Approximate values from a learned model for real and hypothetical materials (not simulated directly)

As2 In1 K3 Sb2 Te3 (space group Cmm2, orthorhombic), temperature: 300 | ML-r²SCAN+rVV10 | average lattice thermal conductivity κ_L at 300 K without isotope scattering (Boltzmann transport equation, r2SCAN) 0.71 W/(m·K)
Al2 As2 Ca1 O7 (space group R3, rhombohedral), at T = 300 K | ML-DFT (r2SCAN) | lattice thermal conductivity κ_pure of isotopically pure material 5.6 W/(m·K)
SrCeO3 (space group Pnma), at 300 K | ML-DFT (r2SCAN) | lattice thermal conductivity κ_pure of isotopically pure material 2.30 W/(m·K)
As7 Cs8 Er1 O37 Si7 (space group P-1, triclinic), at T = 300 K | ML-DFT (r2SCAN) | lattice thermal conductivity κ_pure of isotopically pure material 0.74 W/(m·K)
ordered MoSe₀.₅S₁.₅ (space group P-6m2, hexagonal), at T = 300 K | ML-r²SCAN+rVV10 | lattice thermal conductivity κ_pure of isotopically pure material 74 W/(m·K)
B6 Li1 Si1 (space group Imma, orthorhombic), temperature: 300 | ML-DFT (r2SCAN) | average lattice thermal conductivity κ_L at 300 K without isotope scattering (Boltzmann transport equation, r2SCAN) 14.9 W/(m·K)
Ga2 N4 Sn1 Zn1 (space group I-4, tetragonal) | ML-DFT (r2SCAN) | average lattice thermal conductivity κ_L at 300 K without isotope scattering (Boltzmann transport equation, r2SCAN) 76 W/(m·K)
Ga1 N3 Ti1 Zn1 (space group Pnma, orthorhombic), at T = 300 K | ML-DFT (r2SCAN) | lattice thermal conductivity κ_pure of isotopically pure material 20.8 W/(m·K)